Estimates, from a fitted model

For each compound: ML-estimated ε_0; ML-estimated thermal conductivity [W/(cm K)]; ML-estimated shear modulus [GPa]; ML-estimated band gap [eV]; ML-estimated elastic modulus [GPa]
CoSeMoO$_6$ is 10.9 0.0208 28.1 2.81 72
Ba5Nb2As2O15 is 15.6 0.0145 38.5 3.98 100
Ca$_2$Hf$_2$ZnO$_7$ is 23.4 0.0194 73 5.19 183
Cs$_2$HgOsBr$_7$ is 7.8 0.00404 6.3 1.55 16.4
Sm3Al5O12 is 11.3 0.083 106 6.03 262
K$_3$AsCl$_8$O$_{24}$ is 5.7 0.0126 8.0 5.36 19.9
Te$_6$H$_3$O$_2$NBr$_2$ is 15.6 0.0071 9.8 1.71 24.5
Al$_6$Hg$_2$Se$_{11}$ is 10.9 0.0115 21.3 2.50 54
Ba$_2$As$_3$HO$_9$ is 9.1 0.0153 26.5 4.79 68
LiAl(CO$_3$)$_2$ is 7.0 0.055 58 6.83 141
Na$_{1.7}$Ag$_{0.3}$MoO$_4$ is 7.4 0.0143 20.7 3.37 54
GeTeIrO$_6$ is 14.1 0.0484 51 1.79 136
Er$_4$Si$_3$O$_{12}$ is 9.2 0.0405 67 7.02 177
Sr2CdSi2O7 is 9.2 0.0207 45.1 5.36 115
Sr2EuSbO6 is 18.0 0.0308 63 3.19 164
CeGeTaS6 is 19.4 0.0131 23.8 1.56 59